# A fitted model's guesses for real and hypothetical materials

## (101̄1)-oriented trigonal Fe₂W₃Mo₄ surface (space group P3̄m1, No. 164)
ML-r2SCAN results
work function: 4.1 eV

## (303̄4)-oriented hexagonal MnRh₂Ga₅ surface (space group P6̄2m, No. 189)
ML-r2SCAN results
work function: 4.4 eV